A fitted model's guesses for materials that may not exist (not calculations):

Calculations on Li7Dy14Zn7Ge16 [I-4m2] with ML-DFT (r2SCAN) yield a hyperbolic bandwidth of 0.000 eV.